These calculated values have been blurred a little, so none is exact.

Turning to Al on Hf's site next to interstitial H in HfZrO4 (Pc, an ordered alloy), the approximate r²SCAN metastable (0/-) defect level above the top of the valence band amounts to about 4.70 eV.
When the Sc_Hf–La_Hf center in HZO (HfZrO4) (#7, compositionally ordered alloy) (remark: the host may rearrange around La_Hf–Sc_Hf(0)) is treated with approximate r²SCAN, the (0/2-) defect level above the top of the valence band is 1.07 eV.
Turning to Ti on Al's site next to Zr on Al's site in wurtzite AlN (P63mc), the approximate HSE06 (-/2-) defect level above the top of the valence band amounts to about 5.7 eV.
For Si-site B at the junction of amorphous Ti0.50Si0.50 with Si (sample no. 26, layer 2, site no. 2, local environment: 1 Ti, 4 Si), approximate r2SCAN (VASP, unrelaxed, k points: 2) gives the electron injection barrier shift as 0.2 eV.
Approximate HSE06 (+/0) defect level below the bottom of the conduction band for O on N's site next to a vacancy of Si in Si2N2O (Cmc21) (remark: O_N–v_Si can rearrange into a lower defect): about 5.13 eV.
[approximate HSE06] The metastable (+/0) defect level below the bottom of the conduction band for O on N's site next to O on N's site in Si2N2O (Cmc21) (remark: the host may rearrange around O_N–O_N(0)) is 4.2 eV.
Next is interstitial B in the amorphous film of an a-Ti0.50Ge0.50/Ge contact (site 1, 3 Ti and 5 Ge neighbors, sample 2), where approximate HSE06 + SOC puts the electron injection barrier shift at 0.3 eV.
We report the approximate r2SCAN+rVV10 with HSE06 band edges conduction band lineup (Ga2O3 measured from ZnFe2O4) for C2/m Ga2O3(100) on Fd-3m ZnFe2O4(100) as about 1.8 eV.
With exchange and correlation described by approximate r²SCAN, the 3D migration energy barrier Em for Ge migration by the interstitial mechanism in Al2O3 (R-3c, corundum, charge +4) is about 3.9 eV.
For the 3D migration energy barrier Em of Sb diffusing interstitially in aluminum arsenide (AlAs) (q = +1), approximate r²SCAN yields about 1.13 eV.
The partition energy in In0.25Ga0.75As relative to GaAs that approximate HSE06 assigns to Mg substituting for Ga or In at the In0.25Ga0.75As/GaAs(001) interface (areal density 1.56 × 10¹⁴ cm⁻²) is -0.39 eV.
The short answer is that the approximate HSE06 complex binding energy for neutral pair from neutral constituents (positive = bound) for La on Hf's site next to Y on Zr's site in HfZrO4 (Pc, an ordered alloy) is about 0.5 eV.
We consider the H_i–Ge_Si center in silicon (Si), for which the approximate HSE06 metastable (+/0) defect level below the bottom of the conduction band is 0.15 eV.
Note that the approximate r²SCAN 3D migration energy barrier Em for V_Ge-mediated In_Ge diffusion in germanium (Ge) (q = -1) (remark: At the lowest form or the saddle a carrier is only weakly bound, and spreads over much of the supercell) is about 1.37 eV.
Applied to a Σ = 13 (510) tungsten grain boundary with P inserted into interstice 3, approximate r²SCAN gives the segregation energy per defect as about -2.61 eV.
With the approximate PBE0 functional, the complex binding energy for (Al_Zn–Na_Zn)⁰ from Al_Zn⁺ + Na_Zn⁻ (positive = bound) for the Na_Zn–Al_Zn center in zinc(II) oxide (ZnO) (remark: a level of Na_Zn may be missing) works out to about 0.50 eV.
Density functional theory with approximate r²SCAN puts the (2-/3-) defect level above the top of the valence band for the V_Al–Hf_Al center in corundum (aluminum oxide) at about 7.5 eV.
